Please note that all values here are machine-learned estimates of the indicated method's results, not actual calculations or measurements. Some random noise has been added.

In surrogate HSE06, the binding energy (isolated defects minus complex) for neutral defects associated with the Ag_Si–F_i complex in zinc-blende Si0.5Ge0.5 (F-43m, no. 216, ordered arrangement of the alloy atoms) is about 0.30 eV.
Surrogate HSE06 puts the E$_b$ (neutral defects, isolated defects minus complex) for interstitial N next to interstitial Ru in diamond-cubic Ge (Fd-3m) at about 1.77 eV.
Note that the surrogate HSE06 binding energy of the complex (energy cost of separating the pair) for neutral defects for Ti on Si's site next to interstitial Pd in diamond cubic Si (Fd-3m) is about 2.2 eV.
Our surrogate HSE06 estimate of the binding energy (positive if they attract) (between neutral defects) for hydrogen in an interstitial position complexed with ruthenium in an interstitial position (H<sub>i</sub>–Ru<sub>i</sub>) in zinc-blende SiGe (an ordered alloy) is 1.4 eV.
